Rough figures, taken from calculations and perturbed at random

| Formula | Symmetry | System | Functional | Remark | Result |
|---|---|---|---|---|---|
| cubic Y2O3 | Ia-3 | Hf on Y's site next to Si on Y's site | approximate HSE06 | - | pair binding energy (positive means attraction) for Hf_Y (q = +1) + Si_Y (q = +1) -> (Hf_Y–Si_Y) (q = +2) -0.41 eV |
| monoclinic zirconia | P21/c, #14 | V_O–H_i | approximate HSE06 | the atom fills the vacancy | pair binding energy (positive means attraction) for Fermi energy at mid-gap 0.15 eV |
| diamond cubic silicon | - | Au_Si–Li_i | approximate HSE06 | - | pair binding energy (positive means attraction) for neutral pair from neutral constituents 0.68 eV |